At the ML-r2SCAN+rVV10 level, an In(101) coating on Y2SiO5(001) shows an interfacial distance of 2.44 Å.
At the ML-r2SCAN+rVV10 level, LiBr(110)/CuInSe2(101) shows a shortest distance across the interface of 2.60 Å.
According to ML-r2SCAN+rVV10, Ta(100)/SrMoO4(101) has a dipole potential step across the interface of 2.10 eV.
At the ML-r2SCAN+rVV10 level, Au(111)/Ta2O5(110) shows a dipole potential step across the interface of 0.22 eV.